None of the values below was calculated or measured; each is a machine-learned estimate of what the named method would yield. Some random noise has been added.

In this work, the work of adhesion (energy per area to part the interface into relaxed surfaces, leaving the impurity where the energy is lower) for the iron(110)/calcium oxide (001) boundary decorated with carbon at an areal density of 13.1 nm^-2 (remark: this method failed a lab check: a work of adhesion's change between two substrates) at the surrogate r2SCAN+rVV10 level is 0.9 J/m2.
Modelling nickel(111) on Hf-terminated strontium hafnate (101) with 9.8e14 atoms/cm² of sulfur between them (remark: not checked against measurements) with surrogate r2SCAN meta-GGA, one finds that the relaxed separation work is 0.2 J/m2.
The predicted relaxed separation work (lower of the values for leaving the impurity on the film or on the substrate) for the copper(111)/ruthenium dioxide (100) junction incorporating a sheet density of 9.9e14 fluorine atoms per cm² (remark: not checked against measurements), using surrogate r2SCAN meta-GGA, is 0.86 J/m2.
System: tin(100) deposited over a sheet density of 1.1e15 carbon atoms per cm² on lithium niobate (112̄0) (remark: not checked against measurements); functional: surrogate r2SCAN meta-GGA; relaxed separation work: 0.6 J/m2.
Surrogate r2SCAN meta-GGA | a layer of bismuth(0001) on a substrate of lanthanum oxide (0001) with carbon at a coverage of 1.29 ML sandwiched between them (remark: not checked against measurements) | film-substrate work of separation (including relaxation, with the impurity remaining on the surface where it is more stable) | about 0.10 J/m2
For the relaxed work of adhesion of an interface holding a sheet density of 1.1e15 carbon atoms per cm² between CuAu(101) and lithium fluoride (001) (remark: not checked against measurements), surrogate r2SCAN meta-GGA yields about 0.1 J/m2.
The surrogate r2SCAN+rVV10 result for the relaxed interfacial work of separation of a layer of niobium(110) on a substrate of lanthanum oxychloride (001) with 8.9 chlorine atoms per square nanometre sandwiched between them (remark: this method failed a lab check: a work of adhesion's change between two substrates) is 0.4 J/m2.
Density functional theory with surrogate r2SCAN+rVV10 puts the work of separation (relaxed separated slabs minus the joined interface, per unit area, with the impurity on its preferred side) for the tantalum(110)/niobium pentoxide (111) boundary decorated with sulfur at 0.38 monolayer coverage (remark: this method failed a lab check: a work of adhesion's change between two substrates) at 0.4 J/m2.
For a system consisting of zirconium carbide (001) coated with Al₃Sc(111), with 0.40 ML of chlorine at the boundary (remark: this method has passed no lab check, and failed one on pairs that react), the surrogate r2SCAN+rVV10 relaxed separation energy per unit area is about 0.7 J/m2.
The table lists the surrogate r2SCAN+rVV10 relaxed work of adhesion for the tungsten(110)/niobium nitride (110) interface after the addition of an amount of aluminum equivalent to 0.42 ML (remark: this method has passed no lab check, and failed one on pairs that react) as 4.0 J/m2.
Using surrogate r2SCAN+rVV10, we find that the relaxed adhesion energy (work per area to split the interface, minimized over which surface keeps the impurity) for a film of titanium nitride (001) on dinickel boride (101) with silicon at an areal density of 8.8 nm^-2 at the interface (remark: this method has passed no lab check, and failed one on pairs that react) is about 0.9 J/m2.
The relaxed work of separation (impurity left on the energetically preferred surface) obtained with surrogate r2SCAN+rVV10 for the nickel(001)/rutile-structured titanium dioxide (110) boundary decorated with chlorine at an areal density of 9.1 nm^-2 (remark: this method failed a lab check: a work of adhesion's change between two substrates) is about 0.5 J/m2.
System: thorium dioxide (111) coated with barium(110), with an amount of fluorine equivalent to 1.00 ML at the boundary (remark: not checked against measurements); functional: surrogate r2SCAN meta-GGA; relaxed separation work: 0.7 J/m2.
Property: relaxed separation work; system: a layer of tin(100) on a substrate of cobalt disilicide (111) with 9.0 atoms/nm² of fluorine sandwiched between them (remark: this method has passed no lab check, and failed one on pairs that react); surrogate r2SCAN+rVV10 value: 0.24 J/m2.
When the Al₃Sc(111)/aluminum fluoride (011̄2) stack with silicon impurities at 7.6e14 cm⁻² between the layers (remark: not checked against measurements) is treated with surrogate r2SCAN meta-GGA, the relaxed film-substrate work of separation is 0.5 J/m2.
